Task: estimate the ML-r2SCAN+rVV10 shifted to the HSE06 gap result for C₁₆H₁₅N₂O₃As [P-1, #2].
Answer: zero-frequency electronic refractive index 1.8

Q: What does ML-DFT-r2SCAN give for Ta5Zn [Cmmm]?
A: The width of the photon-energy range with hyperbolic dispersion is 0.00 eV.

Q: What does ML-DFT-r2SCAN give for La₃BeV₃Pt [Amm2, #38]?
A: The energy gain of the FM state over the most stable alternative spin configuration is -73 meV per magnetic atom.

Task: estimate the ML-r2SCAN+U result for Ti(SeO₃)₂ [P2₁/c, #14] (300 K).
Answer: phonon frequency at which cumulative κ_lat reaches 90% of the total 331 cm^-1

Task: estimate the ML-DFT-r2SCAN result for CaZn₃Be [I4mm, #107].
Answer: CIE 1976 lightness 89

Q: What does ML-HSE06 + SOC give for the Si₀.₅Ge₀.₅–Si₀.₆₈₇₅Ge₀.₃₁₂₅ heterointerface, strained to Si (001)?
A: The predicted bandgap of Si₀.₆₈₇₅Ge₀.₃₁₂₅ is 0.9 eV.

Task: estimate the ML-DFT-r2SCAN result for Ba3PdZn2 [Cmcm].
Answer: root mean square (RMS) electron velocity on the Fermi surface 3.0 ×10⁵ m/s

Task: estimate the ML-DFT-r2SCAN result for LaAl₃Ni₂Pt₅ [R-3m, #166].
Answer: reflectivity at 650 nm 62 %